Estimates, from a fitted model

Columns: ML-estimated work function Φ [eV]; ML-estimated total thermal conductivity [W/(m K)]; ML-estimated highest phonon frequency ω_max [cm^-1]
Zn1.9Ge0.1N2, 4.9 10 746
LuB6 (lutetium hexaboride), 4.9 42 1315
VPS4, 5.1 3.8 625
Ba6Hf2N3, 2.2 2.1 368
Ca3Ge (P42/n, tetragonal), 2.7 1.2 211
Nb2Ge4B, 4.5 17 506
Ce0.05Pr0.95B5.87, 2.8 66 1248
AgMn2O3.92N0.08, 5.4 2.0 702
Ru12Ta2P7, 4.8 6.7 469
LiCl0.35Br0.65, 4.5 1.4 214